Estimates, from a fitted model

For each compound: ML-estimated effective mass [m0]; ML-estimated highest Raman-active frequency [cm⁻¹]; ML-estimated thermal conductivity [W/(cm K)]; ML-estimated shear modulus [GPa]
La6Ti2Se13 = 0.84 260 0.0066 30.3